Calculated results with some random noise added

Formula, Symmetry, Case, Method, Remark, Result
alpha-quartz SiO2, P3221, Ge on Si's site next to interstitial H, approximate HSE06, -, E_bind (energy released on pairing) for neutral pair from neutral constituents 0.52 eV
3C-SiC, F-43m, C on Si's site next to O on C's site, approximate HSE06, -, E_bind (energy released on pairing) for neutral pair from neutral constituents 1.81 eV
m-HfO2, -, (F_{O}–La_{Hf}) defect complex, approximate HSE06, the host may rearrange around F_O–La_Hf(+2); the host may rearrange around La_Hf(+1), E_bind (energy released on pairing) for F_{O}^+1 + La_{Hf}^+1 ⇌ (F_{O}-La_{Hf})^+2 0.04 eV
wurtzite GaN, P63mc, Al on Ga's site next to B on Ga's site, approximate HSE06, -, "E_bind (energy released on pairing) for n-type limit, EF = Ec -0.17 eV"